Estimated by a model fitted to DFT

Crystal & System & Functional & Complex binding energy for I_O⁵⁺ + Sn_Hf⁰ -> (I_O–Sn_Hf)⁵⁺ (positive = bound) [eV] \\
\hline
monoclinic HfO₂ & I_O–Sn_Hf center & ML-estimated HSE06 & 0.42 \\